Learned estimates of DFT results for materials that may not exist (not first-principles results):

## ZrF4 (zirconium fluoride) (P21/c), O substitutional on F (O_F), in the growth environment that most promotes this defect
ML-r²SCAN with HSE06 band edges results
remark: further charges may be stable
defect formation energy of the +1 charge state for E_F at the valence band edge: -0.08 eV

## CaHf2WO8 (calcium hafnium tungsten oxide) (Cmmm), Hf self-interstitial (Hf_i), in the growth environment that most promotes this defect
ML-r²SCAN with HSE06 band edges results
remark: further charges may be stable
defect formation energy of the +1 charge state for E_F at the valence band edge: -0.14 eV

## ZnPdF6 (R-3), O on F's site, in the growth that favours it most
ML-r²SCAN with HSE06 band edges results
remark: further charges may be stable
defect formation energy of the +1 charge state for E_F at the valence band edge: 1.17 eV

## Ge3Au2S3 (R-3), vacancy on the Ge sublattice (V_Ge), in the growth environment that most promotes this defect
ML-r²SCAN with HSE06 band edges results
remark: further charges may be stable
defect formation energy of the +1 charge state for E_F at the valence band edge: 1.72 eV

## Mg2B24C (P-4n2), P substitutional on C (P_C), in the growth environment that most promotes this defect
ML-r²SCAN with HSE06 band edges results
remark: further charges may be stable
defect formation energy of the +1 charge state for E_F at the valence band edge: -0.31 eV

## CaAlF5 (calcium aluminum fluoride) (C2/c), Si substitutional on Al (Si_Al), in the growth environment that most promotes this defect
ML-r²SCAN with HSE06 band edges results
remark: further charges may be stable
defect formation energy of the +1 charge state for E_F at the valence band edge: -4.95 eV

## MnAs4 (P-1), Cr on Mn's site, in the growth that favours it most
ML-r²SCAN+rVV10 with HSE06 band edges results
remark: further charges may be stable
defect formation energy of the +1 charge state for E_F at the valence band edge: 0.49 eV

## LaSi2P6 (Cmc21), H interstitial (H_i), in the growth environment that most promotes this defect
ML-r²SCAN with HSE06 band edges results
remark: further charges may be stable
defect formation energy of the +1 charge state for E_F at the valence band edge: 0.37 eV